According to ML-DFT-r2SCAN, Tl2PtS2 (No. 14) (evaluated at temperature T = 300 K) has an isochoric heat capacity Cv of 1.57 MJ/(m³ K).
At the ML-DFT-r2SCAN level, ScSiO3 (No. 92) (evaluated at temperature T = 300 K) shows an isochoric heat capacity Cv of 2.28 MJ/(m³ K).
At the ML-r2SCAN+rVV10 level, KBaCdPTe (No. 36) (evaluated at temperature T = 300 K) shows an isochoric heat capacity Cv of 1.23 MJ/(m³ K).
According to ML-DFT-r2SCAN, DyBO3 (R-3c) (at 300 K) has an isochoric heat capacity Cv of 2.30 MJ/(m³ K).